Learned estimates of DFT results for materials that may not exist (not calculations)

Crystal  Method  Remark  VBO (In0.75Al0.25P0.9375Sb0.0625 − In0.75Al0.25P) [eV]
In0.75Al0.25P0.9375Sb0.0625/In0.75Al0.25P on InP(001)  ML-HSE06 + SOC  this method failed a lab check  0.1